Fe0.51Ni0.07B0.42 glass
functional: ML-DFT-r2SCAN
remark: a learned potential made the glass
per-atom formation energy: -0.04 eV atom⁻¹